1. amorphous In3Se79S18: ML-r²SCAN with HSE06's shift (remark: a learned potential made the glass; this method failed a lab check) predicted optical band gap Eg from the Tauc plot 1.49 eV
2. melt-quenched amorphous Ge12As38Se50 (at.%): ML-r²SCAN with HSE06's shift (remark: a learned potential made the glass; this method failed a lab check) predicted optical band gap Eg from the Tauc plot 1.46 eV
3. melt-quenched amorphous Al0.59Hf0.41O1.58N0.083: ML-r²SCAN with HSE06's shift (remark: a learned potential made the glass; this method failed a lab check) predicted optical band gap Eg from the Tauc plot 5.14 eV
4. amorphous Te55Zr21B16La8 oxide: ML-r²SCAN with HSE06's shift (remark: a learned potential made the glass; this method failed a lab check) predicted optical band gap Eg from the Tauc plot 3.81 eV